## CuHgPu$_2$O$_8$ (Pm)
ML-r²SCAN results
formation energy: -1.90 eV per atom

## Rh6PdPt5 (Immm)
ML-r²SCAN results
formation energy: 0.00 eV per atom